an ML model of the study of a defect (r2SCAN, against HSE06's band edges) gives a Sb dopant on a Ni site (Sb_Ni) in monoclinic Mg2Ni3O8 (space group C2/m, #12) (remark: further charges may be stable) an energy of formation of the defect with the Fermi energy at the gap centre, in the growth limit that favours it of 0.29 eV.